Properties predicted by machine learning for materials that may not exist

ML-r²SCAN with HSE06 band edges gives a native B interstitial (B_i) in rhombohedral YBO3 in R-3c, No. 167 (under the most favorable growth conditions for the defect) (remark: further charges may be stable) a formation energy (E_F = E_g/2) of 2.9 eV.

ML-HSE06 + spin-orbit coupling predicts that the AlAs–InP heterointerface, (001) orientation, at the in-plane lattice constant of GaSb (remark: this method failed a lab check) has a ΔE_v (first layer relative to the second layer) of 0.1 eV.

ML-DD-r²SCANH with spin-orbit coupling predicts that K2NpS3 in C2/m has a predicted band gap of 3.0 eV.

ML-r²SCAN+rVV10 predicts that tetragonal Nb5Tl2Te2 in P4/mmm, No. 123 has a formation energy of -0.2 eV/atom.

ML-HSE06 on a learned potential's paths gives Al vacancy hopping in tetragonal ordered Ga0.5Al0.5P in I-42d, No. 122 (ion charge: 3, path: the easiest) an E_mig of 1.8 eV.

ML-DFT (r2SCAN) gives a tetragonal Hf12MgAlNi3N3(103) slab in I422, No. 97 a surface energy of 2.2 J m⁻².

ML-r²SCAN on a learned potential's paths gives interstitial C (C_i) diffusion in monoclinic Ti9WC9Se in C2, No. 5 (path: the easiest) an E_mig of 0.7 eV.

ML-hybrid DFT (HSE06) gives tetragonal ordered Rb0.5K0.5MgAs in P4mm, No. 99 a predicted band gap of 1.9 eV.